These calculated values have been blurred a little, so none is exact.

According to approximate HSE06, the transition level above valence band (-1/-3) for the point defect V<sub>Sn</sub> in tetragonal rutile tin dioxide (remark: the host may rearrange around v_Sn(-1); v_Sn can rearrange into a lower defect) equals 2.6 eV.
According to approximate r²SCAN, the activation energy of diffusion for Ti migration by the vacancy mechanism in W (Im-3m, bcc, on W's site, paired with a vacancy of W) equals about 5.19 eV.
Method: approximate HSE06; property: binding energy (positive if they attract) (between neutral defects); structure: the V<sub>O</sub>–H<sub>i</sub> complex in zinc oxide (remark: the atom fills the vacancy); value: about 0.44 eV.
Question: For Cmc21 Ag2GeS3(100) on R-3m Cs2O(0001), what is the conduction offset (film less substrate) in approximate r2SCAN+rVV10 with HSE06 band edges? Answer: -1.73 eV.
The approximate r2SCAN (Ansatz, on VASP's structure, k points: 4) result for the shift of the electron barrier of S in a void of the film (site 1, with 4 Ti, 2 Ge and 1 Si as neighbours) at a contact of amorphous Ti0.62(Si,Ge)0.38 on Si0.5Ge0.5, sample 4 is 0.0 eV.
Note that the approximate r2SCAN+rVV10 work of separation for I4/mmm WSi2(101) on P21/c Ba2TiO4(010) (remark: this method failed a lab check: work of separation) is about 1.6 J/m².
Applied to hafnium interstitial migration in rhombohedral alumina (R-3c, corundum, +4 charge state) (remark: 1 of the search's elastic bands or relaxations gave no result, which could hide a lower path), approximate HSE06 gives the migration barrier (in all three dimensions) as 3.99 eV.
As for interstitial H next to interstitial N in wurtzite AlN (P63mc), the binding energy (positive if they attract) (between neutral defects) with approximate HSE06 comes out at about 3.60 eV.
Note that the approximate HSE06 metastable transition level below conduction band (+3/+2) for the N<sub>O</sub>–F<sub>i</sub> complex in bixbyite indium oxide (Ia-3) (remark: N_O–F_i(+3) can rearrange into a lower defect; N_O–F_i(+3) is lower with its parts further apart; N_O–F_i(+2) may not be converged; N_O–F_i can rearrange into a lower defect) is about 1.55 eV.
Using approximate HSE06, we find that the segregation energy (from the interior of GaN) for interfacial Ge occupying Al or Ga lattice sites in the Al<sub>0.25</sub>Ga<sub>0.75</sub>N/GaN(0001) heterostructure (areal density 2.85 × 10¹⁴ cm⁻²) is about -0.04 eV.
With the approximate HSE06 functional, the transition level below conduction band (+1/0) for the V<sub>B</sub>–H<sub>i</sub> complex in cubic boron arsenide (F-43m) (remark: at or just beyond a band edge in HSE06) works out to 1.8 eV.
Approximate HSE06 predicts the transition level above valence band (0/-1) for the Ta<sub>Hf</sub>–H<sub>i</sub> complex in monoclinic HZO (Pc, alloy with ordered site occupancy) to be 5.09 eV.
For Hf on β-Ga2O3(010) (remark: this method failed its lab check), approximate r2SCAN with HSE06 band edges gives the electron barrier as about -0.47 eV.
With exchange and correlation described by approximate HSE06, the binding energy (positive if they attract) (between neutral defects) for the Be<sub>B</sub>–C<sub>As</sub> complex in zincblende boron arsenide (remark: Be_B–C_As(0) may not be converged) is about 0.65 eV.
Evaluating the migration barrier (in all three dimensions) for tungsten interstitial migration in cubic indium oxide (Ia-3, bixbyite, +4 charge state) (remark: In r2SCAN a form with the displaced host atom further from the guest, or the host further rearranged, lies up to 1.2 eV below the lowest compact form; If the spin changes on the way, to 2 unpaired electrons, the barrier in r2SCAN could be as low as 1.58 eV; If the spin changes on the way, to 2 unpaired electrons, the barrier in HSE06 could be as low as 1.50 eV) with approximate HSE06 gives 1.51 eV.
Checked the approximate r2SCAN with HSE06 band edges electron barrier for the ScAs/Ge (111) metal-semiconductor junction (remark: this method failed its lab check) and got -0.14 eV.
